Wherever a method is named below, the value is a machine-learned estimate of what it would give, not a calculation or measurement. Some random noise has been added.

For the Zr₃Si₂/Ge(110) interface with Sb on a host lattice site (remark: an idealized interface), we find the ML-DFT-r2SCAN segregation energy (best interface site versus semiconductor bulk, negative values favour pile-up) to be -1.4 eV.
The ML-DFT-HSE06 value of the pair binding energy for neutral defects (> 0 is attractive) for a defect pair of a substitutional lithium impurity at the silicon site and a substitutional lanthanum impurity at the silicon site (LiSi–LaSi) in zincblende SiGe (F-43m, atomically ordered alloy) is 1.9 eV.
In the case of yttrium at the germanium position adjacent to a vanadium interstitial defect in zinc-blende SiGe (F-43m, chemically ordered alloy), the pair binding energy (energy cost of separating the pair) for neutral defects from ML-DFT-HSE06 is about 1.69 eV.
Question: For Sn(100) in contact with Mo-terminated Mo₂B(001) across an interface containing 2.2 atoms/nm² of S (remark: not checked against measurements), what is the relaxed separation work in ML-DFT-r2SCAN? Answer: about 1.6 J/m^2.
The ML-DFT-r2SCAN value of the bulk-to-interface segregation energy for Bi on a host lattice site placed at the TiRh₃-on-Si(001) interface (remark: an idealized interface) is -0.9 eV.
This section concerns a complex of N at an interstitial site and a N substitutional (N_i–N_Ge) in α-Ge, whose binding energy of the complex (positive if bound) for neutral defects in ML-DFT-HSE06 is 2.37 eV.
Turning to Cd on Ge's site next to interstitial Cr in zinc-blende SiGe (F-43m, an ordered alloy), the ML-DFT-HSE06 binding energy of the complex (energy cost of separating the pair) for neutral defects amounts to about 1.7 eV.
We report the ML-DFT-HSE06 binding energy (positive if they attract) (between neutral defects) for the Hf_Si–Ni_i center in zinc-blende SiGe (F-43m, cubic, compositionally ordered alloy) as 0.51 eV.
The entry for a single H interstitial held at the SiV complex in diamond-cubic germanium (remark: all defects neutral) records the ML-DFT-HSE06 interstitial trapping energy as 2.3 eV.
